Machine-learning estimates, not calculations

formula, functional, separation work [J m-2]
film of tetragonal RuO2(110) on cubic TaC(100), surrogate r2SCAN+rVV10, 2.39